Estimated by a model fitted to DFT

Compound & Theory & Remark & Separation work [J/m^2] \\
\hline
orthorhombic Ag$_3$Sn(001)/trigonal SrMg$_2$N$_2$(0001) interface & estimated r²SCAN+rVV10 & this method failed a lab check: work of separation & 1.1 \\
cubic Fe(111)/cubic LaMg$_2$(111) interface & estimated r²SCAN+rVV10 & - & 2.9 \\